All results below come from a machine-learned surrogate that estimates what the named method would give; none is a calculation or measurement. Some random noise has been added.

In this work, the segregation energy (minimum dopant energy over interface sites minus its energy within the semiconductor) for an interstitial F atom located at the Si3Ge(001)/amorphous Sc2O3 boundary (remark: an idealized interface; a learned potential made the glass) at the ML-predicted r2SCAN level is -1.8 eV.
Estimated binding energy for Pt on a host lattice site paired with substitutional Ba at nearest-neighbour distance in Ge (Fd-3m) (remark: all defects neutral) (ML-predicted HSE06): 1.5 eV.
Applied to the Sn-on-Si substitution at the junction of HfZn2 and Si(001) (remark: an idealized interface), ML-predicted r2SCAN gives the segregation energy (best interface site versus semiconductor bulk, negative values favour pile-up) as -0.7 eV.
Note on a complex of Ca at a site normally held by In and a single Cu interstitial at nearest-neighbour separation in bixbyite In2O3: pair stabilization energy (energy saved by combining two neutral defects into a neutral complex) with ML-predicted HSE06 is about 3.0 eV.
What does ML-predicted HSE06 give for the neutral complex binding energy of a single H atom replacing Te with the Ti_i defect as its nearest neighbour in zinc-blende ZnTe? 2.0 eV.
With exchange and correlation described by ML-predicted r2SCAN, the interfacial dopant segregation energy for interstitial Cu at the interface of amorphous Al0.8Y0.2O1.5 on Ge(001) (remark: an idealized interface; a learned potential made the glass) is -1.1 eV.
Here the relaxed work of adhesion for a film of Sn(100) on SnO2(101) (rutile structure) with 1.0e15 atoms/cm² of S at the interface (remark: not checked against measurements) is given by ML-predicted r2SCAN as 0.6 J/m².
The ML-predicted r2SCAN data give the work of adhesion (energy per area to part the interface into relaxed surfaces, leaving the impurity where the energy is lower) for ZrO2(111) (baddeleyite structure) covered first with 6.1e14 atoms/cm² of N and then with Pd(111) (remark: not checked against measurements) as 0.2 J/m2.
Our ML-predicted HSE06 estimate of the pairing energy (isolated neutral defects minus neutral pair, positive if bound) for interstitial Ta as a nearest neighbour of the Te_O substitutional defect in InGaZnO4 is -0.5 eV.
If you need the bulk-to-interface transfer energy (dopant energy at the best interface site minus that in the semiconductor) for substitutional N on the Si site at the interface of Si(111) with an overlayer of NbPt2 (remark: an idealized interface), ML-predicted r2SCAN gives -2.5 eV.
Next is Bi occupying one O site adjacent to a single P atom replacing O in α-quartz SiO2, where ML-predicted HSE06 puts the binding energy (cost of moving the two defects far apart, all species neutral) at 1.46 eV.
The ML-predicted r2SCAN dopant segregation energy (best interface site relative to the semiconductor interior, negative if the interface is preferred) for substitutional Se at the buried interface of ZrGe2 (C49)-covered SiGe(110) (remark: an idealized interface) is -2.2 eV.
Our ML-predicted HSE06 estimate of the binding energy for the defect formed when an empty O lattice site captures interstitial Au in LaAlO3 (remark: all defects neutral) is 7.43 eV.
Checked the ML-predicted HSE06 binding energy (energy released when two neutral defects form a neutral pair) for interstitial W next to As at a site normally held by S in bulk 2H-MoS2 and got 1.7 eV.
This section concerns a monovacancy with two In and one Mg substituted in its first shell in Si (Fd-3m), whose vacancy-dopant cluster binding energy (amount by which the neutral cluster lies below all its isolated neutral parts) in ML-predicted HSE06 is 5.2 eV.
Q: What is the ML-predicted HSE06 complex binding energy (sum of the two neutral formation energies minus that of the neutral pair) for Ga occupying one Ge site adjacent to a single Pt interstitial in SiGe, ordered as zinc blende (the real alloy is random)? A: 1.44 eV.
The ML-predicted HSE06 value of the pair binding strength (energy by which the neutral pair lies below its separate neutral constituents) for Pt substituting for Ge and Zr occupying one Si site in adjacent positions in the SiGe lattice is 1.6 eV.
ML-predicted r2SCAN best-site segregation energy (interface minus semiconductor interior) for the PdH/Ge(110) heterointerface hosting a substitutional Al atom (remark: an idealized interface): -1.3 eV.
